# Machine-learning estimates for materials that may not exist (not simulated directly)

Mg1 Si1 Zn5(112) surface (P4/mmm)
functional: an ML model of the study of adsorption in HSE06 (starting from r2SCAN+rVV10's structures)
HSE06 adsorption energy of CO: -0.44 eV

Cl34 Gd3 La9 O1(110) surface (Pm)
functional: ML-RPBE
DFT-RPBE adsorption energy E_ads of H: 0.73 eV

CoGe3 (Cmce), (110) surface
functional: ML-RPBE
DFT-RPBE adsorption energy E_ads of H: 0.04 eV

Ag1 Cu1 Y6 Zn1(010) surface (Cmmm)
functional: an ML model of the study of adsorption in HSE06 (starting from r2SCAN's structures)
E_ads(N) from HSE06: -2.93 eV

Ca1 Nb6 Sn6(11-22) surface (P6/mmm)
functional: an ML model of the study of adsorption in HSE06+D4 (starting from r2SCAN's structures)
energy of adsorption of nitrogen from D4-corrected HSE06: -2.20 eV

Ba6 Cu1 Ir1(101) surface (C2/m)
functional: ML-r2SCAN
H adsorption energy (r2SCAN): -0.69 eV

PaSiTe (I4/mmm), (321) surface
functional: an ML model of the study of adsorption in HSE06+D4 (starting from r2SCAN's structures)
energy of adsorption of hydrogen from D4-corrected HSE06: -0.46 eV

As1 Ce1 Rh1(112) surface (Pnma)
functional: ML-RPBE
DFT-RPBE adsorption energy E_ads of H: -0.45 eV

Ga1 La1 O1 Sr2(101) surface (P4/mmm)
functional: an ML model of the study of adsorption in HSE06 (starting from r2SCAN's structures)
HSE06 adsorption energy of OH: -2.25 eV

Ca4 Sb1 Si1(112) surface (P4/mmm)
functional: ML-RPBE
DFT-RPBE adsorption energy E_ads of O: -2.18 eV

Al1 C1 Tc3(0001) surface (R-3m)
functional: ML-RPBE
DFT-RPBE adsorption energy E_ads of N: -0.89 eV

BaIrIn (P-62m), (11-21) surface
functional: ML-RPBE
DFT-RPBE adsorption energy E_ads of C: 2.41 eV

BaYAg2SnAs (P3m1), (01-12) surface
functional: ML-RPBE
ΔE_CO* (RPBE): -0.64 eV

ZrCrAs2 (P-3m1), (0001) surface
functional: ML-r2SCAN
energy of adsorption of OH (r²SCAN meta-GGA): -1.47 eV

H2 Lu1 O4 Tl1(010) surface (P-1)
functional: an ML model of the study of adsorption in HSE06+D4 (starting from r2SCAN's structures)
HSE06-D4 adsorption energy of OH: 1.96 eV

Au5 Pd3(110) surface (Cmmm)
functional: an ML model of the study of adsorption in HSE06 (starting from r2SCAN's structures)
E_ads(H) from HSE06: -0.30 eV

Co1 S1 Se1(100) surface (P2/m)
functional: ML-BEEF-vdW, on RPBE's structures
ΔE_ads of H* (DFT, BEEF-vdW): 0.08 eV

Mg1 Ni1 Zn3 Zr1(01-12) surface (R3m)
functional: ML-RPBE
DFT-RPBE adsorption energy E_ads of H: -0.59 eV

CuPdSbSe3 (P212121), (310) surface
functional: ML-r2SCAN
H adsorption energy (r2SCAN): -0.09 eV

Cs2TaAuO4 (Amm2), (211) surface
functional: ML-r2SCAN
energy of adsorption of NH3 (r²SCAN meta-GGA): -1.13 eV

C2 Co1 Pa1(111) surface (Amm2)
functional: ML-r2SCAN
O adsorption energy (r2SCAN): -1.98 eV

CsSb (cesium monoantimonide) (P21/c), (010) face
functional: ML-BEEF-vdW, on RPBE's structures
ΔE_ads of H* (DFT, BEEF-vdW): 0.60 eV

B12 Ga1 Mn31 Si8(010) surface (Pm)
functional: ML-RPBE
DFT-RPBE adsorption energy E_ads of H: -0.55 eV

Al1 Pt2 Y2(10-2) surface (C2/c)
functional: ML-r2SCAN
energy of adsorption of NH3 (r²SCAN meta-GGA): -1.05 eV